These calculated values have been blurred a little, so none is exact

silicon (Si), Ag-H pair (Ag(Si)–H(i))
functional: approximate DFT-HSE06
ε(+1/0) − E_v: 0.68 eV

bixbyite scandium oxide, migration of the Ag interstitial, q = +1
functional: approximate DFT-HSE06
energy barrier for three-dimensional migration: 1.17 eV

germanium (Ge), B-In pair (B(Ge)–In(Ge))
functional: approximate DFT-HSE06
E_b for neutral defects (positive = bound): 0.36 eV

2H-WS2 [P63/mmc], Cl on S's site next to Cl on S's site
functional: approximate DFT-HSE06
acceptor ionization energy (0/-1): 1.27 eV

monoclinic HZO (HfZrO4) [Pc], Sr-W pair (Sr(Hf)–W(Hf)), ordered alloy
functional: approximate DFT-HSE06
ε(-2/-3) − E_v: 5.29 eV

cuprite cuprous oxide, migration of the Mo interstitial, q = +2
functional: approximate DFT-r2SCAN
remark: The search reached its limit of time before it had tried every likely hop, so a lower path is likelier than usual
energy barrier for three-dimensional migration: 1.46 eV

cubic yttrium oxide [Ia-3], missing O atom (v(O))
functional: approximate DFT-HSE06
ε(+1/0) − E_v: 3.8 eV

GaN [P63mc], Au migration by the interstitial mechanism, wurtzite, charge +1
functional: approximate DFT-r2SCAN
2D migration barrier in the (0 0 1) plane: 0.94 eV

m-hafnium oxide, Mg-H pair (Mg(Hf)–H(i))
functional: approximate DFT-HSE06
E_b for Mg(Hf)′′ + H(i)′ -> (Mg(Hf)–H(i))′′′ (positive = bound): -0.29 eV

zinc telluride (ZnTe), Al-H pair (Al(Zn)–H(i))
functional: approximate DFT-HSE06
E_b for Al(Zn)^• + H(i)^• -> (Al(Zn)–H(i))^•• (positive = bound): -0.6 eV

C [Fd-3m], Sn on C's site next to interstitial H
functional: approximate DFT-HSE06
E_c − ε(0/-1): 1.39 eV

alpha-alumina [R-3c], C-Cl pair (C(O)–Cl(O))
functional: approximate DFT-HSE06
remark: C_O–Cl_O(+7) has rearranged away from the named sites; C_O–Cl_O(+7) may not be converged; the host may rearrange around C_O–Cl_O(+7); C_O(+6) may not be converged
E_b for p-type limit, E_F = E_v (positive = bound): -1.95 eV

gallium arsenide (GaAs), As-vacancy-assisted migration of As-site Se, q = +2
functional: approximate DFT-r2SCAN
remark: The guest and the vacancy have formal charges of one sign, so they may repel, and be kept together only by the definition
energy barrier for three-dimensional migration: 2.42 eV

monoclinic IGZO (InGaZnO4) [P2/m], Li-Mg pair (Li(Zn)–Mg(Zn)), ordered alloy
functional: approximate DFT-HSE06
E_b for Li(Zn)′ + Mg(Zn)^× -> (Li(Zn)–Mg(Zn))′ (positive = bound): 0.12 eV

aluminum nitride (AlN), O-Zn pair (O(N)–Zn(Al))
functional: approximate DFT-HSE06
E_b for p-type limit, E_F = E_v (positive = bound): 0.47 eV

alpha-quartz silica [P3221], S-H pair (S(O)–H(i))
functional: approximate DFT-HSE06
E_b for S(O)^× + H(i)′ -> (S(O)–H(i))′ (positive = bound): 0.22 eV